Within ML-r2SCAN, Li2CoTiPO3 (P4/nmm, #129) is found to have a largest atomic moment of 0.51 μB. CrTi3(PO4)6 (R3, #146) was studied in ML-r²SCAN+U, where its elastic constant (C12) equals 23 GPa.